Machine-learning estimates, not calculations

cubic C(100) covered by Ru2Si(010) by ML-predicted r²SCAN+rVV10 (remark: this method failed a lab check: work of separation) → work per unit area to separate the interface into two free surfaces 4.4 J/m2
NaBiO3(0001) covered by Ta2C(0001) by ML-predicted r²SCAN+rVV10 (remark: this method failed a lab check: work of separation) → work per unit area to separate the interface into two free surfaces 6.01 J/m2
P6/mmm NbAu2(11-20) on F-43m GaAs(111)B by ML-predicted r²SCAN+rVV10 (remark: this method failed a lab check: work of separation) → work per unit area to separate the interface into two free surfaces 2.11 J/m2
YI3(0001) covered by Be(0001) by ML-predicted r²SCAN+rVV10 (remark: this method failed a lab check: work of separation) → work per unit area to separate the interface into two free surfaces 0.24 J/m2
P63/mmc LaSeF(10-10) on P-3m1 Pr2O2Se(01-11) by ML-predicted r²SCAN+rVV10 → work per unit area to separate the interface into two free surfaces 0.77 J/m2
Cu3Au(111) on MgB-ended MgB2(10−14) (aluminium diboride structure) by ML-predicted r²SCAN+rVV10 (remark: this method has passed no lab check, and failed one on pairs that react) → reversible work per unit area to separate the interface into two free surfaces 2.52 J/m2
CuAu(101) in contact with ZnO(10−10) (wurtzite structure) by ML-predicted r²SCAN+rVV10 (remark: this method failed a lab check: a work of adhesion's change between two substrates) → reversible work per unit area to separate the interface into two free surfaces 1.38 J/m2
cubic CdS(110) covered by Hf5Ge3(10-11) by ML-predicted r²SCAN+rVV10 (remark: this method failed a lab check: work of separation) → work per unit area to separate the interface into two free surfaces 1.95 J/m2
Pb(001) in contact with WSi2(101) (molybdenum disilicide structure) by ML-predicted r²SCAN+rVV10 (remark: this method has passed no lab check, and failed one on pairs that react) → reversible work per unit area to separate the interface into two free surfaces 1.4 J/m2
NbGe2(10-10) covered by Ti3AlC(100) by ML-predicted r²SCAN+rVV10 → work per unit area to separate the interface into two free surfaces 3.09 J/m2
SnO2(100) covered by Nb3B2(110) by ML-predicted r²SCAN+rVV10 (remark: this method failed a lab check: work of separation) → work per unit area to separate the interface into two free surfaces 4.69 J/m2
I41/a BaMoO4(001) on I-42m Ag2ZnSnS4(001) by ML-predicted r²SCAN+rVV10 → work per unit area to separate the interface into two free surfaces 0.54 J/m2
Cs(100) covered by MoP(0001) by ML-predicted r²SCAN+rVV10 → work per unit area to separate the interface into two free surfaces 1.49 J/m2
Pbam Bi2Al4O9(010) on P42/mnm ZnF2(100) by ML-predicted r²SCAN+rVV10 → work per unit area to separate the interface into two free surfaces 0.51 J/m2
MgB2(10-10) covered by Pd(110) by ML-predicted r²SCAN+rVV10 → work per unit area to separate the interface into two free surfaces 4.51 J/m2
AlN(0001)A covered by NbB2(0001) by ML-predicted r²SCAN+rVV10 (remark: this method failed a lab check: work of separation) → work per unit area to separate the interface into two free surfaces 4.4 J/m2
Ru2B3(10-11) covered by HfRu(110) by ML-predicted r²SCAN+rVV10 → work per unit area to separate the interface into two free surfaces 4.84 J/m2
Ce(001) in contact with BiOCl(001) (matlockite structure) by ML-predicted r²SCAN+rVV10 (remark: this method failed a lab check: a work of adhesion's change between two substrates) → reversible work per unit area to separate the interface into two free surfaces 1.08 J/m2
YB2(10-11) covered by Ta2Se3(10-1) by ML-predicted r²SCAN+rVV10 → work per unit area to separate the interface into two free surfaces 1.24 J/m2
Au(001) in contact with Mo2N(001) (anti-anatase structure) by ML-predicted r²SCAN+rVV10 (remark: this method has passed no lab check, and failed one on pairs that react) → reversible work per unit area to separate the interface into two free surfaces 2.74 J/m2
SrSb2O6(10-11) covered by tetragonal MoO2(100) by ML-predicted r²SCAN+rVV10 (remark: this method failed a lab check: work of separation) → work per unit area to separate the interface into two free surfaces 1.2 J/m2
SrH2(100) covered by TiN(100) by ML-predicted r²SCAN+rVV10 (remark: this method failed a lab check: work of separation) → work per unit area to separate the interface into two free surfaces 0.99 J/m2
Pmmm KAuO2(001) on I-42d ZnSnSb2(101) by ML-predicted r²SCAN+rVV10 → work per unit area to separate the interface into two free surfaces 0.48 J/m2
P63/mmc PtSn(10-10) on I-42d ZnCN2(110) by ML-predicted r²SCAN+rVV10 (remark: this method failed a lab check: work of separation) → work per unit area to separate the interface into two free surfaces 0.53 J/m2